Machine-learning estimates, not calculations

Calculations on Cu on Hf's site next to a vacancy of O in monoclinic HfO2 (P21/c) with ML-predicted HSE (remark: shallow levels aren't counted) yield an E(-1/-3) - E_VBM of 4.63 eV.
Calculations on the Mg–vacancy pair moving on the Si sublattice in hexagonal SiC (P6_3mc, No. 186) (4H, doubly positive) with ML-r²SCAN yield a migration barrier of 4.73 eV.